Surrogate-model predictions

Calculations on the +5 state of mobile interstitial Ta in HfZrO4 (ordered ferroelectric) with estimated HSE06 yield a migration barrier of 2.38 eV.